Compound, Space group, Method, ε(0)
KCuIn2O4, No. 164, ML-r2SCAN+U and HSE06, 8